Estimates, from a fitted model

For each compound: ML-estimated band gap energy [electron-volts]; ML-estimated bulk modulus B [GPa]
K0.01BaNa0.99ScSi2O7 | 6.2 90
GaFeO6Te | 2.6 194
Mo3K2S3O16 | 3.0 26.9
Rb3Y0.99Pr0.01As2O8 | 5.3 48.7
PrGa3Se6 | 2.1 47.1
V2BaRb2O11 | 2.6 31.4
SrSi2O5 | 6.9 107
Cs2LiLu0.92Er0.08Cl6 | 7.7 23.7